Estimates for ideal, clean interfaces

estimated r²SCAN+rVV10 gives Fm-3m NiSi2(111) on I41md NbAs(101) a work of separation of 2.41 J m⁻². estimated r²SCAN+rVV10 gives BeO(10-10) (P63mc) on a TlBiS2(10-14) (R-3m) substrate a work of separation of 0.81 J m⁻².